Surrogate-model predictions

With estimated HSE06, we obtain for a nearest-neighbor pair of strontium substituting for indium and substitutional phosphorus on the oxygen sublattice in bixbyite In2O3 a binding energy of the pair in charge state +2 of 1.64 eV.

Calculations on Se substituting for F paired with a vacancy on the Ca site in fluorite CaF2 with estimated HSE06 (remark: shallow levels aren't counted) yield a -2/-3 charge-state transition energy above the VBM of 5.7 eV.